Wherever a method is named below, the value is a machine-learned estimate of what it would give, not a calculation or measurement. Some random noise has been added.

Our ML-predicted r2SCAN+rVV10 estimate of the interfacial work of separation for the gold (111)/palladium monosilicide (111) interface after the addition of hydrogen at 3/4 monolayer coverage (remark: this method has passed no lab check, and failed one on pairs that react) is 1.6 J/m2.
The ML-predicted r²SCAN number for the interfacial segregation energy (energy at the preferred interface site, taking the semiconductor interior as zero) of the Al_i defect sitting between the nickel disilicide (fluorite type) film and the silicon (110) surface (remark: an idealized interface) is -0.79 eV.
ML-predicted r²SCAN segregation energy per atom (most stable interface position minus a position inside the semiconductor) for the lithium interstitial at the interface of tungsten mononitride on silicon (110) (remark: an idealized interface): -1.4 eV.
Using ML-predicted HSE, we find that the Eb for neutral defects (positive if bound) for the complex formed by substitutional niobium and substitutional fluorine in diamond cubic Si (Fd-3m, no. 227) is 2.8 eV.
For the C_{Sr}-Cr_{i} associate in tetragonal SrTiO3, ML-predicted HSE gives the complex binding energy (positive = bound) for neutral pair from neutral constituents as about 4.9 eV.
Density functional theory with ML-predicted r²SCAN puts the relaxed separation energy per unit area for the cobalt (0001)/SrO-terminated strontium titanate (001) stack with titanium at an areal density of 4.0 nm^-2 between the layers (remark: not checked against measurements) at about 1.6 J/m2.
The ML-predicted r2SCAN+rVV10 functional places the relaxed separation work for iridium oxide (100) coated with titanium aluminide (101), with chlorine at 1/2 monolayer coverage at the boundary (remark: this method has passed no lab check, and failed one on pairs that react) at 2.53 J/m2.
